Machine-learning estimates, not calculations

* LaCd(110)/ZnAl₂S₄(110): ML-estimated r2SCAN+rVV10 (remark: this method failed a lab check: work of separation) work of separation (WoS) 1.33 J m-2
* P63/mmc Zr(10-10) on P6222 TaGe2(10-10): ML-estimated r2SCAN+rVV10 work of separation (WoS) 4.6 J m-2
* TiW(110) [bcc (110)]/KErTe₂(101̄4): ML-estimated r2SCAN+rVV10 (remark: this method failed a lab check: work of separation) work of separation (WoS) 1.52 J m-2
* P21/c MoO2(010) on R-3m LiCoO2(0001): ML-estimated r2SCAN+rVV10 (remark: this method failed a lab check: work of separation) work of separation (WoS) 1.14 J m-2
* ZrTe(112̄0)/YNbO₄(010): ML-estimated r2SCAN+rVV10 (remark: this method failed a lab check: work of separation) work of separation (WoS) 0.75 J m-2
* ZrS₂(0001)/V₂O₅(001): ML-estimated r2SCAN+rVV10 work of separation (WoS) 0.21 J m-2
* Zn(0001)/Nb₂C(011̄2) interface: ML-estimated r2SCAN+rVV10 (remark: this method has passed no lab check, and failed one on pairs that react) interfacial cleavage energy 2.85 J m-2
* Fm-3m Rb2Te(111) on P42/nmc HfO2(101): ML-estimated r2SCAN+rVV10 work of separation (WoS) 0.3 J m-2
* P213 PdGa(100) on I4/mmm Ba2HfS4(001): ML-estimated r2SCAN+rVV10 (remark: this method failed a lab check: work of separation) work of separation (WoS) 1.16 J m-2
* CuS(0001)/HgCdTe₂(001) [zincblende (100)]: ML-estimated r2SCAN+rVV10 (remark: this method failed a lab check: work of separation) work of separation (WoS) 0.52 J m-2
* MnAl(001)/CaZn₂As₂(0001): ML-estimated r2SCAN+rVV10 (remark: this method failed a lab check: work of separation) work of separation (WoS) 1.98 J m-2
* HfTe₃(001)/Cu₂MgSiS₄(010): ML-estimated r2SCAN+rVV10 (remark: this method failed a lab check: work of separation) work of separation (WoS) 0.32 J m-2
* W(110)/MgB-terminated MgB₂(101̄4) interface: ML-estimated r2SCAN+rVV10 (remark: this method has passed no lab check, and failed one on pairs that react) interfacial cleavage energy 3.38 J m-2
* KO(110)/MgO₂H₂(0001): ML-estimated r2SCAN+rVV10 work of separation (WoS) 0.51 J m-2
* LaRhO₃(100)/LaFeO₃(100): ML-estimated r2SCAN+rVV10 work of separation (WoS) 3.33 J m-2
* Pt(001) on Al2O3(11−20) (corundum structure): ML-estimated r2SCAN+rVV10 (remark: this method failed a lab check: a work of adhesion's change between two substrates) interfacial cleavage energy 1.45 J m-2
* Fm-3m CoSi2(111) on P-3m1 CaCd2P2(0001): ML-estimated r2SCAN+rVV10 (remark: this method failed a lab check: work of separation) work of separation (WoS) 0.98 J m-2
* Sn(100)/TaAs(001): ML-estimated r2SCAN+rVV10 work of separation (WoS) 3.1 J m-2
* Co₂B(101)/TlBiS₂(011̄2): ML-estimated r2SCAN+rVV10 (remark: this method failed a lab check: work of separation) work of separation (WoS) 1.72 J m-2
* Co₂AlSi₂(0001)/Si(100): ML-estimated r2SCAN+rVV10 (remark: this method failed a lab check: work of separation) work of separation (WoS) 2.24 J m-2
* Ti(0001)/V₂C(111) interface: ML-estimated r2SCAN+rVV10 (remark: this method has passed no lab check, and failed one on pairs that react) interfacial cleavage energy 4.57 J m-2
* ZrB₂(112̄0)/Ge(111): ML-estimated r2SCAN+rVV10 (remark: this method failed a lab check: work of separation) work of separation (WoS) 2.71 J m-2
* WC(101̄0)/TaSi₂(101̄0): ML-estimated r2SCAN+rVV10 work of separation (WoS) 3.79 J m-2
* TiSi(210)/TiGe₂(111): ML-estimated r2SCAN+rVV10 work of separation (WoS) 2.45 J m-2
* HoTl(110)/NbRh₃(100): ML-estimated r2SCAN+rVV10 work of separation (WoS) 3.92 J m-2
* Ca₂Nb₂O₇(110)/ZrCoBi(110): ML-estimated r2SCAN+rVV10 work of separation (WoS) 1.15 J m-2
* TiTe₂(0001)/PtIn₂(110): ML-estimated r2SCAN+rVV10 work of separation (WoS) 0.74 J m-2
* B₁₃C₂(011̄2)/MgSiAs₂(100): ML-estimated r2SCAN+rVV10 (remark: this method failed a lab check: work of separation) work of separation (WoS) 2.89 J m-2
* Nb₃Ge(111)/TiRe(100): ML-estimated r2SCAN+rVV10 work of separation (WoS) 5.45 J m-2
* Ti₂O(011̄1)/NbBO₄(110): ML-estimated r2SCAN+rVV10 (remark: this method failed a lab check: work of separation) work of separation (WoS) 2.45 J m-2
* LaS(100)/V₅Si₃(100): ML-estimated r2SCAN+rVV10 work of separation (WoS) 2.2 J m-2
* P-6m2 LiPd(0001) on Cmc21 Si2N2O(100): ML-estimated r2SCAN+rVV10 (remark: this method failed a lab check: work of separation) work of separation (WoS) 3.65 J m-2